Estimates for ideal, clean interfaces

ML-estimated r2SCAN+rVV10 run on TiB (101)/BaAg₅ (0001) stack finished: work of separation = 2.65 J/m²
ML-estimated r2SCAN+rVV10 run on Zn(0001) on WB(110) (α-MoB structure) (remark: this method has passed no lab check, and failed one on pairs that react) finished: work of separation = 2.14 J/m²
ML-estimated r2SCAN+rVV10 run on Pt (111)/LaCd (110) stack finished: work of separation = 4.04 J/m²
ML-estimated r2SCAN+rVV10 run on Mo₂B (001)/La₃TaO₇ (001) stack (remark: this method failed a lab check: work of separation) finished: work of separation = 1.74 J/m²